{"formula": "CGaScTa", "sg": "No. 187", "xc": "ML-r2SCAN", "dip position in the reflection spectrum [nm]": 461}
{"formula": "As6ScSn", "sg": "No. 6", "xc": "ML-r2SCAN+D4", "crystallographic density Dx [g cm⁻³]": 5.61}